- amorphous Si₀.₉Zn₀.₁O₁.₉/Si: ML-r2SCAN with hybrid band edges (remark: a learned potential made the glass; this method failed a lab check) electron barrier height 2.58 eV
- triclinic As1 Cs1 In7 Lu3 S12 in P1̄, #2: ML-r2SCAN+rVV10 modulus of rigidity (G) 19.9 GPa
- Hf3H2F in Pm: ML-r2SCAN meta-GGA estimated electronic band gap 0.00 eV
- a-Sn₀.₅W₀.₂₇In₀.₂₃O₂.₁₅₅: ML-r2SCAN meta-GGA (remark: a learned potential made the glass) zero-frequency dielectric constant 14.3
- cubic CaO(100) covered by rhombohedral CaPdF₆(011̄2): ML-r2SCAN+rVV10 (remark: this method failed a lab check) work of separation W_sep 0.70 J m-2
- InGa2AlO6 in P-3m1: ML-r2SCANh ε∞ 3.59
- rhombohedral RbDyO₂(101̄4) with a cubic ThN(110) overlayer: ML-r2SCAN+rVV10 with HSE06 band edges (remark: this method failed a lab check; 4f levels left out) barrier height ΦBn 0.62 eV
- Ir7MoSi16O48 in C2: ML-r2SCAN+U estimated electronic band gap 0.21 eV